Near room temperature, the ML-estimated fundamental band gap of Te2Fe3Ge3S12 is 1.4 eV.

Near room temperature, the ML-estimated fundamental band gap of CrCa2O4 is 0.26 eV.

Near room temperature, the ML-estimated Debye characteristic temperature of MgBi is 214 K.

Near room temperature, the ML-estimated melting temperature of La1.5Rb0.5 (space group Im-3m) is 889 K.

Near room temperature, the ML-estimated average atomic volume of Sr2SmSbO6 is 14.74 Å³.

Near room temperature, the ML-estimated α_L of NdTeO4 is 11.4 ×10⁻⁶ K⁻¹.

Near room temperature, the ML-estimated ε_∞ of Nd4Te2As3Rh3O24 is 4.12.

Near room temperature, the ML-estimated fundamental band gap of Sr2P (Pnma) is 0.62 eV.